Learned estimates of DFT results for known or invented materials.

Nb5Te4 on Si(111) by ML-r²SCAN with HSE06 band edges (remark: this method failed a lab check) → electron barrier 0.4 eV
Hf₃Ti₂Sn₃ in #193 by ML-r2SCAN → plasma frequency 2.3 eV
Ba₈Bi₅S in #82 by ML-r²SCAN+rVV10 → formation energy -1.3 eV/atom
Cu₅Sn₂(PO₄)₄(OGa)₂ in #2 by ML-r²SCAN+U → shear modulus 33 GPa
Na₃Sc₁₃Bi₃Te₄ in #12 by ML-r2SCAN → phonon-limited resistivity at 300 K 131 μΩ cm
amorphous LaMgSiOx (La:Mg:Si = 67:26:7) by ML-r²SCAN+rVV10 (remark: a learned potential made the glass) → formation energy -3.5 eV/atom
Ba₂Pt₅P in #107 by ML-r2SCAN → formation energy -0.8 eV/atom
amorphous Si38Al32Ti30 oxynitride with 37% N by ML-HSE06 (remark: a learned potential made the glass) → estimated gap with tail states 3.1 eV